Surrogate-model predictions

the NbRh3(100) (Pm-3m)/TbHg(111) (Pm-3m) interface was studied in ML-r2SCAN+rVV10, where its work of separation equals 3.6 J m-2.
Within ML-r2SCAN+rVV10, Pm-3m ErMg(111) on P63/mmc Tl(0001) is found to have a work of separation of 1.9 J m-2.
Within ML-r2SCAN+rVV10, the Pt3Si(110) (C2/m)/Ti3AlC2(0001) (P63/mmc) interface is found to have a work of separation of 5.6 J m-2.
Within ML-r2SCAN+rVV10, Fe(110) on top of spinel-structured ZnGa2O4(001) (remark: this method failed a lab check: a work of adhesion's change between two substrates) is found to have a work of separation of 1.7 J m-2.
Within ML-r2SCAN+rVV10, P4/mmm CuAu(110) on P4mm BaTiO3(110) (remark: this method failed a lab check: work of separation) is found to have a work of separation of 1 J m-2.
the CoSi(110) (P213)/PrHg(110) (Pm-3m) interface was studied in ML-r2SCAN+rVV10, where its work of separation equals 2.4 J m-2.
the InSb(110) (F-43m)/NaI(100) (Fm-3m) interface was studied in ML-r2SCAN+rVV10, where its work of separation equals 0.2 J m-2.
Within ML-r2SCAN+rVV10, the Sn(100) (I41/amd)/CsBr(110) (Pm-3m) interface (remark: this method failed a lab check: work of separation) is found to have a work of separation of 0.3 J m-2.
the TaSb2(001) (C2/m)/Cs2PbCl6(110) (Fm-3m) interface was studied in ML-r2SCAN+rVV10 (remark: this method failed a lab check: work of separation), where its work of separation equals 1.9 J m-2.
the CuGaSe2(110) (I-42d)/NdPdBi(110) (F-43m) interface was studied in ML-r2SCAN+rVV10, where its work of separation equals 1 J m-2.
Within ML-r2SCAN+rVV10, the NdS(100) (Fm-3m)/CaMg2Sb2(0001) (P-3m1) interface (remark: this method failed a lab check: work of separation) is found to have a work of separation of 0.8 J m-2.
Within ML-r2SCAN+rVV10, C2/c V2Se9(110) on P-3m1 MgO2H2(0001) is found to have a work of separation of 0.2 J m-2.
Within ML-r2SCAN+rVV10, the Na2PtO2(011) (Immm)/Cu3VS4(110) (P-43m) interface is found to have a work of separation of 1 J m-2.
Within ML-r2SCAN+rVV10, the FeNi(100) (P4/mmm)/RbDyO2(0001) (R-3m) interface (remark: this method failed a lab check: work of separation) is found to have a work of separation of 0.4 J m-2.
Within ML-r2SCAN+rVV10, the Mo5Si3(100) (I4/mcm)/Nb4N5(001) (I4/m) interface is found to have a work of separation of 2.8 J m-2.
Within ML-r2SCAN+rVV10, the K2Se(110) (Fm-3m)/B6O(01-12) (R-3m) interface is found to have a work of separation of 1 J m-2.
Within ML-r2SCAN+rVV10, the RhSi(111) (P213)/PtSe2(0001) (P-3m1) interface is found to have a work of separation of 1.8 J m-2.
Within ML-r2SCAN+rVV10, the W(110) (Im-3m)/V3Sb(110) (Pm-3n) interface is found to have a work of separation of 6.1 J m-2.
the Y2Ge2O7(001) (P43212)/BaBr2(100) (Pnma) interface was studied in ML-r2SCAN+rVV10, where its work of separation equals 0.7 J m-2.
Within ML-r2SCAN+rVV10, the Na(111) (Im-3m)/LaSe(100) (Fm-3m) interface is found to have a work of separation of 0.4 J m-2.
Within ML-r2SCAN+rVV10, the Co2MnSi(110) (Fm-3m)/MnAl(001) (P4/mmm) interface is found to have a work of separation of 4 J m-2.
Within ML-r2SCAN+rVV10, the Cr(110) (Im-3m)/HfO2(111) (Fm-3m) interface (remark: this method failed a lab check: work of separation) is found to have a work of separation of 1.8 J m-2.
Within ML-r2SCAN+rVV10, Fm-3m Tl2PtCl6(100) on C2/m HgCdO2(11-1) is found to have a work of separation of 0.4 J m-2.
Within ML-r2SCAN+rVV10, the Cu(100) (Fm-3m)/LaYO3(100) (Pnma) interface (remark: this method failed a lab check: work of separation) is found to have a work of separation of 1.3 J m-2.